Surrogate-model predictions

ZnTe (F-43m), Fe on Zn's site next to N on Te's site
functional: ML-predicted HSE06
binding energy (positive if they attract) (Fe_Zn(0) + N_Te(-1) → Fe_Zn–N_Te(-1)): 0.23 eV

zinc-blende InP (F-43m), nearest-neighbour pair of P substituting for In and the Cu_In substitutional defect
functional: ML-HSE06
defect-pair binding energy for Cu_In(-1) + P_In(+2) → Cu_In–P_In(+1): 0.82 eV

monoclinic HfO2 (P21/c), nearest-neighbor pair of a Zr atom occupying a Hf site and I at an O site
functional: estimated HSE06
pair binding energy (I_O(+3) + Zr_Hf(0) → I_O–Zr_Hf(+3)): 0.15 eV

monoclinic Ga2O3, complex of tellurium substituting for oxygen and titanium at a gallium site
functional: ML-estimated HSE06
complex binding energy with E_F at mid-gap: 0.01 eV

HfZrO4 (Pc), Cu on Hf's site next to W on Zr's site, an ordered alloy
functional: ML-HSE06
pair binding energy (Cu_Hf(-2) + W_Zr(+2) → Cu_Hf–W_Zr(0)): 1.08 eV

3C-SiC, nearest-neighbour configuration of the O_C substitutional defect and an extra Cl atom between lattice sites
functional: estimated HSE06
binding energy (attraction positive) for O_C(+2) + Cl_i(+1) → O_C–Cl_i(+3): -0.67 eV

diamond-cubic Ge (Fd-3m), nearest-neighbour configuration of substitutional Be on the Ge site and the Ge vacancy
functional: surrogate HSE06
binding energy associated with Be_Ge(-2) + v_Ge(-1) → Be_Ge–v_Ge(-3): 0.01 eV

ZB GaAs, Ag_Ga-Ga_As complex
functional: surrogate HSE06
pair binding energy for a Fermi level at mid-gap: 0.64 eV

bromellite (BeO), one Mo atom in place of a host Be atom paired with an interstitial Cr atom at nearest-neighbour distance
functional: ML-HSE06
energy gain upon Mo_Be(0) + Cr_i(+1) → Mo_Be–Cr_i(+1): 1.63 eV

silicon, O at an interstitial site adjacent to the Cl-on-Si substitution
functional: ML-estimated HSE06
binding energy (positive if they attract) (between neutral defects): 0.81 eV

hexagonal La2O3, complex of a Co interstitial and a Co atom at an interstitial site
functional: ML-estimated HSE06
pair binding energy (Co_i(+1) + Co_i(+2) → Co_i–Co_i(+3)): 0 eV

wurtzite ZnO (P63mc), Sn on Zn's site next to interstitial Cr
functional: surrogate HSE06
charge-neutral pair binding energy: 0.65 eV

wurtzite AlN (P63mc), first-neighbour pair formed by one Si atom in place of a host N atom and the Cl_N substitutional defect
functional: ML-HSE06
fixed-charge binding energy for Cl_N(+2) + Si_N(+3) → Cl_N–Si_N(+5): -1.81 eV

wurtzite GaN (P63mc), As_Ga-V_Ga pair
functional: ML-HSE06
binding energy (positive if they attract) (between neutral defects): 4.26 eV

rutile SnO2, interstitial Mn in the first coordination shell of F substituting for O
functional: ML-predicted HSE06
complex binding energy for total charge +3: -0.7 eV

cubic AlAs, complex of indium replacing an aluminum atom and molybdenum at an aluminum site
functional: surrogate HSE06
stabilization energy of the pair in In_Al(0) + Mo_Al(+2) → In_Al–Mo_Al(+2): 0.02 eV

cubic BN, Fe occupying one B site adjacent to substitutional Fe on the B site
functional: estimated HSE06
complex binding energy for total charge -1: 0.84 eV

α-quartz SiO2 (P3221), P at a site normally held by Si in the first coordination shell of an extra Na atom between lattice sites
functional: surrogate HSE06
binding energy in the neutral charge state: 3.72 eV

CaF2 (Fm-3m), C_F substitutional defect with the C_F substitutional defect as its nearest neighbour
functional: ML-estimated HSE06
binding energy, neutral complex from neutral partners: 5.19 eV

tetragonal SrTiO3 (I4/mcm), complex of a single Sn atom replacing Ti and one Sn atom in place of a host Ti atom at nearest-neighbour separation
functional: ML-predicted HSE06
charge-neutral pair binding energy: -0.17 eV

sinoite (Si2N2O), F on N's site next to Se on N's site
functional: surrogate HSE06
complex binding energy for total charge +1: 0.67 eV

rock-salt MgO, complex of Hf in place of one Mg atom and a Zr_Mg substitution
functional: ML-estimated HSE06
pair binding energy at total charge 0: 0.82 eV

fluorite CeO2, cadmium replacing a cerium atom paired with strontium substituting for cerium
functional: estimated HSE06
defect-pair binding energy for Cd_Ce(+1) + Sr_Ce(0) → Cd_Ce–Sr_Ce(+1): 0.97 eV

monoclinic ZrO2, zirconium vacancy paired with a vacancy on the zirconium site
functional: ML-predicted HSE06
reaction energy gain for v_Zr(-1) + v_Zr(-1) → v_Zr–v_Zr(-2): 1.49 eV

C (Fd-3m), complex of a beryllium atom occupying a carbon site and a Mn_i interstitial
functional: surrogate HSE06
E_B (neutral): 7.68 eV

α-Al2O3, nearest-neighbor pair of Fe replacing an Al atom and a C atom occupying an Al site
functional: ML-HSE06
binding energy when E_F lies at mid-gap: 1.1 eV

zinc-blende CdTe, nearest-neighbour pair of the K_i defect and the Ga_Cd substitutional defect
functional: surrogate HSE06
defect-pair binding energy for Ga_Cd(+1) + K_i(+1) → Ga_Cd–K_i(+2): -0.27 eV

bixbyite In2O3 (Ia-3), Ba_In-N_O pair
functional: ML-predicted HSE06
binding energy (positive if they attract) (Ba_In(-1) + N_O(+4) → Ba_In–N_O(+3)): 2.02 eV

rutile GeO2, C at an interstitial site and the Ga_Ge substitutional defect on neighbouring sites
functional: estimated HSE06
binding energy for Ga_Ge(-1) + C_i(+2) → Ga_Ge–C_i(+1): 1.27 eV

zinc-blende ZnS, S atom at an interstitial site beside a La_Zn substitution
functional: ML-HSE06
defect-pair binding energy for La_Zn(+1) + S_i(-2) → La_Zn–S_i(-1): 1.39 eV

zinc-blende ZnSe, Cl_Se-Ni_i complex
functional: estimated HSE06
neutral binding energy: 0.17 eV

InGaZnO4 (P2/m), nearest-neighbour pair of the Mg_Zn substitutional defect and substitutional Sb on the In site, an ordered alloy
functional: surrogate HSE06
charge-neutral pair binding energy: 0 eV